# Approximate values from a learned model for known or invented materials (not first-principles results)

- Si0.09375Ge0.90625/GaAs0.8125Sb0.1875 on AlP0.75Sb0.25(001): ML-HSE06+SOC (remark: this method failed a lab check) E_v(Si₀.₀₉₃₇₅Ge₀.₉₀₆₂₅) - E_v(GaAs₀.₈₁₂₅Sb₀.₁₈₇₅) 0.2 eV
- In₀.₃₇₅Ga₀.₆₂₅As₀.₈₁₂₅Sb₀.₁₈₇₅/InₓAl₁₋ₓAs (x = 0.625) heterojunction, coherently strained to (001)-oriented In₀.₆₂₅Al₀.₃₇₅Sb: ML-HSE06+SOC (remark: this method failed a lab check) E_v(In₀.₃₇₅Ga₀.₆₂₅As₀.₈₁₂₅Sb₀.₁₈₇₅) - E_v(In₀.₆₂₅Al₀.₃₇₅As) 0.3 eV
- GaAs₁₋ₓPₓ (x = 0.5)/AlP heterojunction, coherently strained to (110)-oriented In₀.₁₈₇₅Al₀.₆₈₇₅Ga₀.₁₂₅P: ML-HSE06+SOC (remark: this method failed a lab check) E_v(GaAs₀.₅P₀.₅) - E_v(AlP) 0.8 eV
- Si0.875Sn0.125/Si0.75Ge0.25 on Ge(001): ML-HSE06+SOC (remark: this method failed a lab check) E_v(Si₀.₈₇₅Sn₀.₁₂₅) - E_v(Si₀.₇₅Ge₀.₂₅) 0.0 eV
- AlAs/Al₀.₇₅Ga₀.₂₅As₀.₅Sb₀.₅ heterojunction, coherently strained to (001)-oriented GaAs: ML-HSE06+SOC (remark: this method failed a lab check) E_v(AlAs) - E_v(Al₀.₇₅Ga₀.₂₅As₀.₅Sb₀.₅) -0.9 eV
- In₀.₃₁₂₅Al₀.₆₈₇₅As₀.₃₇₅Sb₀.₆₂₅/GaAs heterojunction, coherently strained to (110)-oriented InP: ML-HSE06+SOC (remark: this method failed a lab check) E_v(In₀.₃₁₂₅Al₀.₆₈₇₅As₀.₃₇₅Sb₀.₆₂₅) - E_v(GaAs) 0.3 eV
- InAs₁₋ₓPₓ (x = 0.4375)/AlSb heterojunction, coherently strained to (001)-oriented GaSb: ML-HSE06+SOC (remark: this method failed a lab check) E_v(InAs₀.₅₆₂₅P₀.₄₃₇₅) - E_v(AlSb) -0.3 eV
- In₀.₁₂₅Ga₀.₈₇₅As₀.₆₂₅Sb₀.₃₇₅/In₀.₂₅Al₀.₇₅As₀.₈₇₅Sb₀.₁₂₅ heterojunction, coherently strained to (001)-oriented In₀.₈₇₅Al₀.₁₂₅As: ML-HSE06+SOC (remark: this method failed a lab check) E_v(In₀.₁₂₅Ga₀.₈₇₅As₀.₆₂₅Sb₀.₃₇₅) - E_v(In₀.₂₅Al₀.₇₅As₀.₈₇₅Sb₀.₁₂₅) 0.5 eV
- GaAs₁₋ₓPₓ (x = 0.375)/AlP heterojunction, coherently strained to (001)-oriented GaP: ML-HSE06+SOC (remark: this method failed a lab check) E_v(GaAs₀.₆₂₅P₀.₃₇₅) - E_v(AlP) 1.1 eV
- In₀.₂₅Al₀.₅₆₂₅Ga₀.₁₈₇₅As/Al₀.₃₇₅Ga₀.₆₂₅As₀.₆₂₅Sb₀.₃₇₅ heterojunction, coherently strained to (001)-oriented Al₀.₅Ga₀.₅As₀.₇₅Sb₀.₂₅: ML-HSE06+SOC (remark: this method failed a lab check) E_v(In₀.₂₅Al₀.₅₆₂₅Ga₀.₁₈₇₅As) - E_v(Al₀.₃₇₅Ga₀.₆₂₅As₀.₆₂₅Sb₀.₃₇₅) -0.5 eV
- In0.375Ga0.625P0.3125Sb0.6875/In0.375Ga0.625As0.5Sb0.5 on GaSb(001): ML-HSE06+SOC (remark: this method failed a lab check) E_v(In₀.₃₇₅Ga₀.₆₂₅P₀.₃₁₂₅Sb₀.₆₈₇₅) - E_v(In₀.₃₇₅Ga₀.₆₂₅As₀.₅Sb₀.₅) 0.1 eV
- In₀.₁₈₇₅Ga₀.₈₁₂₅As₀.₅₆₂₅P₀.₄₃₇₅/AlAs heterojunction, coherently strained to (001)-oriented GaP: ML-HSE06+SOC (remark: this method failed a lab check) E_v(In₀.₁₈₇₅Ga₀.₈₁₂₅As₀.₅₆₂₅P₀.₄₃₇₅) - E_v(AlAs) 0.4 eV
- GaAs/AlAs₁₋ₓPₓ (x = 0.8125) heterojunction, coherently strained to (001)-oriented ZnTe: ML-HSE06+SOC (remark: this method failed a lab check) E_v(GaAs) - E_v(AlAs₀.₁₈₇₅P₀.₈₁₂₅) 0.7 eV
- ZnS₁₋ₓTeₓ (x = 0.0625)/InₓAl₁₋ₓAs (x = 0.4375) heterojunction, coherently strained to (001)-oriented In₀.₀₆₂₅Ga₀.₉₃₇₅As: ML-HSE06+SOC (remark: this method failed a lab check) E_v(ZnS₀.₉₃₇₅Te₀.₀₆₂₅) - E_v(In₀.₄₃₇₅Al₀.₅₆₂₅As) -0.8 eV
- HgₓCd₁₋ₓTe (x = 0.6875)/HgₓMg₁₋ₓTe (x = 0.6875) heterojunction, coherently strained to (001)-oriented CdTe: ML-HSE06+SOC (remark: this method failed a lab check) E_v(Hg₀.₆₈₇₅Cd₀.₃₁₂₅Te) - E_v(Hg₀.₆₈₇₅Mg₀.₃₁₂₅Te) 0.2 eV
- InₓGa₁₋ₓSb (x = 0.3125)/InₓGa₁₋ₓAs (x = 0.75) heterojunction, coherently strained to (001)-oriented In₀.₅Al₀.₅Sb: ML-HSE06+SOC (remark: this method failed a lab check) E_v(In₀.₃₁₂₅Ga₀.₆₈₇₅Sb) - E_v(In₀.₇₅Ga₀.₂₅As) 0.3 eV